Calculated results with some random noise added

GaP, O–Si complex (O_P–Si_Ga)
functional: approximate DFT-HSE06
remark: O_P–Si_Ga(-2) has rearranged away from the named sites
trap level Et − Ev (0/2-): 1.98 eV

GaN, Li–P complex (Li_Ga–P_N)
functional: approximate DFT-HSE06
remark: Li_Ga–P_N can rearrange into a lower defect
trap level Et − Ev (-/2-): 2.13 eV

CdTe, Na–vacancy complex (Na_Cd–v_Te)
functional: approximate DFT-HSE06
trap level Et − Ev (+/-): 1.34 eV

3C-SiC, interstitial N diffusion, 1+ charge state, unpaired electrons: 2
functional: approximate DFT-r2SCAN
remark: If the spin changes on the way, to 0 unpaired electrons, the barrier in r2SCAN could be as low as 1.42 eV; If the spin changes on the way, to 0 unpaired electrons, the barrier in HSE06 could be as low as 1.19 eV
migration barrier for 3D diffusion: 2.51 eV

MgO, Li–N complex (Li_Mg–N_O)
functional: approximate DFT-HSE06
trap level Et − Ev (0/-): 2.03 eV

A-La2O3, F–N complex (F_O–N_O)
functional: approximate DFT-HSE06
remark: F_O–N_O(+1) is lower with its parts further apart
complex binding energy (positive means attraction) for F_O⁺ + N_O⁰ -> (F_O-N_O)⁺: -0.12 eV

β-Ga2O3 (space group C2/m), Al on Ga's site next to Ti on Ga's site
functional: approximate DFT-HSE06
trap level Et − Ev (+/0): 3.34 eV

monoclinic ordered Hf0.5Zr0.5O2 (space group Pc, monoclinic), La–La complex (La_Hf–La_Hf), chemically ordered alloy
functional: approximate DFT-HSE06
remark: La_Hf–La_Hf(-2) can rearrange into a lower defect; La_Hf–La_Hf can rearrange into a lower defect
complex binding energy (positive means attraction) for La_Hf⁻ + La_Hf⁻ -> (La_Hf-La_Hf)²⁻: -0.32 eV

alpha-quartz SiO2 (space group P3221), Mg on Si's site next to N on O's site
functional: approximate DFT-HSE06
remark: Mg_Si–N_O can rearrange into a lower defect; the host may rearrange around Mg_Si(0)
complex binding energy (positive means attraction) for Mg_Si⁰ + N_O⁰ -> (Mg_Si-N_O)⁰: 2.71 eV

orthorhombic Si2N2O, interstitial F diffusion, 1- charge state
functional: approximate DFT-r2SCAN
Em along [0 0 1]: 1 eV

monoclinic ZrO2, Ca–Mg complex (Ca_Zr–Mg_Zr)
functional: approximate DFT-HSE06
remark: the host may rearrange around Ca_Zr–Mg_Zr(0); the host may rearrange around Ca_Zr(0)
complex binding energy (positive means attraction) for neutral defects: 0.15 eV

bixbyite In2O3, Mg–vacancy complex (Mg_In–v_In)
functional: approximate DFT-HSE06
remark: Mg_In–v_In(+2) can rearrange into a lower defect; the host may rearrange around Mg_In–v_In(+2); the host may rearrange around Mg_In(+1); v_In(+2) can rearrange into a lower defect; the host may rearrange around v_In(+2)
complex binding energy (positive means attraction) for Fermi level at the host's own trapped hole's level: 0.69 eV

monoclinic HfO2 (space group P21/c), Ba on Hf's site next to Ba on Hf's site
functional: approximate DFT-HSE06
remark: the host may rearrange around Ba_Hf(0)
complex binding energy (positive means attraction) for neutral defects: 2.07 eV

monoclinic ZnGaInO4 (space group P2/m, monoclinic), Li–vacancy complex (Li_Zn–v_Zn), chemically ordered alloy
functional: approximate DFT-HSE06
remark: the host may rearrange around Li_Zn–v_Zn(0); the host may rearrange around v_Zn(+1); a lower state of v_Zn(+1) may be missing
complex binding energy (positive means attraction) for Li_Zn⁻ + v_Zn⁺ -> (Li_Zn-v_Zn)⁰: 0.46 eV

rhombohedral AlLaO3, Sr–Sr complex (Sr_La–Sr_La)
functional: approximate DFT-HSE06
remark: the host may rearrange around Sr_La–Sr_La(+1)
trap level Et − Ev (+/0): 0.52 eV

cuprite (Cu2O), Cl–vacancy complex (Cl_O–v_O)
functional: approximate DFT-HSE06
remark: the host may rearrange around Cl_O(-1)
complex binding energy (positive means attraction) for Cl_O⁻ + v_O⁰ -> (Cl_O-v_O)⁻: -0.03 eV